ML estimates for known or invented materials (not first-principles results).

Task: estimate the ML-r2SCAN+D4 result for Y(NO3)3 (yttrium(III) nitrate) [#14].
Answer: predicted energy gap 4.03 eV